Learned estimates of DFT results for real and hypothetical materials (not calculations).

[ML-r2SCAN and r2SCAN+rVV10] NaScTe2 in R-3m: εs = 16
[ML-r2SCAN] Pd2Tc3Sc2La3O22 in P1, triclinic: εs = 15
[ML-r2SCAN] PtPd3Cu2Na4O12 in P4/n, tetragonal: εs = 11
[ML-PBEsol+U] CaNiO2 in P4/mmm: εs = 17
[ML-r2SCANh] Bi2N4F2 in C2/m, monoclinic: εs = 16
[ML-HSE06] Ga2Zr2O7 in P2_1/m, monoclinic: εs = 15
[ML-r2SCAN] Sr2RaBa9O12 in Pnnm, orthorhombic: εs = 44
[ML-r2SCAN and r2SCAN+rVV10] SrPb4Se5 in Pmn21: εs = 74
[ML-r2SCAN] TiNiO3 in Cmc2_1, orthorhombic: εs = 25
[ML-HSE06] Ga2TiO5 in Cmcm: εs = 24
[ML-HSE06] WPb3Se6 in R3, rhombohedral: εs = 36
[ML-r2SCAN and r2SCAN+rVV10] K6Be4Se5S2 in I41/amd: εs = 7